Calculated results with some random noise added

Sr on La's site next to a vacancy of La in hexagonal La2O3 [P-3m1] was studied in approximate HSE06 (remark: the host may rearrange around Sr_La–v_La(0); the host may rearrange around Sr_La–v_La(-2)), where its transition level above valence band (0/-2) equals 1.09 eV.